Estimated by a model fitted to DFT

Crystal & Method & Work of separation [J m⁻²] \\
\hline
Fm-3m ScN(100) on Fm-3m CoO(100) & ML-r2SCAN+rVV10 & 1.3 \\